Source of all values: a machine-learned model estimating the named method's output, not calculations or measurements. Some random noise has been added.

Entry for Ag replacing Ce adjacent to B in an interstitial position in ceria (CeO$_{2}$): surrogate HSE pair binding energy for neutral pair from neutral constituents (isolated defects minus complex) = 4.7 eV.
Property: binding energy of the complex for neutral pair from neutral constituents (positive if bound); system: the Ge_La-Ta_i associate in rhombohedral LaAlO3 (R-3c, #167); surrogate HSE value: about 5.3 eV.
In this work, the binding energy for neutral defects (positive if bound) for a substitutional Cr impurity at the Si site neighboring a substitutional Te impurity at the O site in sinoite (Si₂N₂O) at the surrogate HSE level is 1.77 eV.
Q: What is the surrogate HSE pairing energy (neutral defects, energy released on pairing) for a nearest-neighbor Co(C)–Fe(i) pair in diamond (carbon)? A: 4.7 eV.
Property: E_bind (energy released on pairing) for neutral pair from neutral constituents; system: iron in an interstitial position next to a carbon-on-oxygen substitution (Fe_i–C_O) in anatase (titanium dioxide); surrogate HSE value: 3.6 eV.
For substitutional bismuth on the arsenic site complexed with a chlorine interstitial in cubic BAs, we find the surrogate HSE binding energy E_b (neutral defects, positive = bound) to be 0.5 eV.
For Si on B's site next to interstitial Mn in BN (F-43m), the binding energy (positive if they attract) (between neutral defects) expected from surrogate HSE is about 0.8 eV.
We consider a defect pair of Na at an interstitial site and a substitutional O impurity at the P site in zinc-blende gallium phosphide, for which the surrogate HSE binding energy Eb for neutral defects (isolated defects minus complex) is 1.2 eV.
According to surrogate HSE, the pairing energy (> 0 is attractive) for neutral pair from neutral constituents for the (Ru_Hf–Mo_i) defect complex in monoclinic hafnium oxide equals 6.49 eV.
The entry for O on S's site next to interstitial Ru in zinc-blende ZnS (F-43m) records the surrogate HSE binding energy for neutral defects (> 0 is attractive) as 1.5 eV.
In surrogate HSE, the binding energy for neutral pair from neutral constituents (isolated defects minus complex) associated with the bismuth-carbon pair (Bi_O–C_O) in anatase TiO2 (No. 141) is about 2.3 eV.
For the association energy for neutral pair from neutral constituents (energy released on pairing) for the $\mathrm{Ag_{Zr}}$-$\mathrm{C_{O}}$ associate in monoclinic HZO (Pc, an ordered alloy), the surrogate HSE value is about 3.27 eV.
If you need the pair binding energy (neutral defects, energy cost of separating the pair) for the Mo_i–Ru_i pair in rutile germanium oxide, surrogate HSE gives -0.3 eV.
Result for O on S's site next to Ru on Zn's site in zinc-blende ZnS (F-43m), surrogate HSE level, binding energy E_b (neutral defects, positive means attraction): 1.2 eV.
The binding energy (cost of moving the two defects far apart, all species neutral) for the first-neighbour pair formed by the Pt adatom and one Ba atom in place of a host Mo atom in ML MoSe2, according to surrogate HSE, is 2.39 eV.
